Surrogate-model predictions

4H-SiC [P63mc], nearest-neighbor pair of a N interstitial and Te in place of one C atom
functional: ML-HSE06
binding energy (positive if they attract) (Te_C(0) + N_i(-1) → Te_C–N_i(-1)): 0.42 eV

monoclinic HfO2 [P21/c], Re_Hf substitutional defect adjacent to the H_i defect
functional: surrogate HSE06
binding energy (attraction positive) for Re_Hf(0) + H_i(+1) → Re_Hf–H_i(+1): 0.12 eV

monoclinic ZrO2 [P21/c], Ge_Zr-K_i pair
functional: ML-HSE06
complex binding energy, Ge_Zr(0) + K_i(+1) → Ge_Zr–K_i(+1): 0.56 eV